Q: What does ML-r²SCAN give for Ag3 Al1 Ba4 in Pmm2, orthorhombic?
A: The plasma frequency is 2.4 eV.